Task: estimate the ML-r²SCAN+U result for a (10-2)-oriented surface of Rb3CuO3 (P21/c, no. 14) (from the bulk band edges).
Answer: valence band maximum below the vacuum level 2.83 eV

Q: What does ML-r²SCAN with HSE06 band edges give for Sm on Sr's site in Li4SrP2 (R-3m) (remark: further charges may be stable; 4f levels left out)?
A: The (+1/0) donor level above the valence band is 1.59 eV.

Task: estimate the ML-r²SCAN+rVV10 result for C13H12ClN3O3S (P-1, no. 2).
Answer: mh 10.4 mₑ

Q: What does ML-r²SCAN+rVV10 give for C7H6YFO3 (P-1, no. 2)?
A: The average electron effective mass is 5.2 mₑ.

Q: What does ML-r2SCAN meta-GGA give for Ti in dilute solid solution in wolfram (W) (Im-3m, no. 229)?
A: The heat of solution ΔH_sol from the pure element is -0.75 eV.

Task: estimate the ML-r2SCAN meta-GGA result for MnFe5B3 (C222, no. 21).
Answer: unscreened plasma frequency 3.50 eV

Task: estimate the ML-r²SCAN with HSE06 band edges result for Ag on Zn's site in Ag2ZnSiSe4 (I-4) (in the growth that favours it most) (remark: further charges may be stable).
Answer: defect formation energy with EF halfway between the VBM and CBM 0.05 eV

Q: What does ML-r²SCAN+rVV10 give for ordered CaI1.5Cl0.5 (C2/m, no. 12)?
A: The formation energy is -2.08 eV atom⁻¹.

Task: estimate the ML-r2SCAN meta-GGA result for a solid solution of selenium in silver at a temperature of 700 K.
Answer: ΔG_seg at grain boundaries -0.31 eV

Q: What does ML-r²SCAN+rVV10 give for Ba2Bi2O3 (P1, no. 1)?
A: The estimated bandgap energy is 0.00 eV.

Task: estimate the ML-HSE06 + SOC result for the GeSn (Sn fraction 0.125)–SiGe (Ge fraction 0.78125) heterointerface grown on Ge(001) (remark: this method failed a lab check).
Answer: valence band offset ΔEv (positive if lower in the second layer) 0.39 eV

Task: estimate the ML-r²SCAN+U+rVV10 result for MnInCl6 (C2, no. 5).
Answer: shear modulus 10.2 GPa

Task: estimate the ML-HSE06 hybrid DFT result for the (332) surface of RbBiCu2F8 (I422) (from the bulk band edges).
Answer: valence band maximum below the vacuum level 8.51 eV

Task: estimate the ML-r²SCAN+rVV10 with HSE06 band edges result for a vacancy on the hafnium sublattice (V(Hf)) in HfSeTe (P63mc, no. 186) (remark: further charges may be stable).
Answer: (0/-1) acceptor level above the valence band 0.08 eV

Task: estimate the ML-r²SCAN+U result for MnCrSeO6 (P21212, no. 18).
Answer: bulk modulus 68 GPa

Q: What does ML-HSE06 hybrid DFT give for LuVGaPO7 (R-3m, no. 166)?
A: The optical dielectric constant is 3.60.